HgSn7(SSiN)8F8 [Cm] / ML-HSE06+D3 / ρ 4.2 g cm⁻³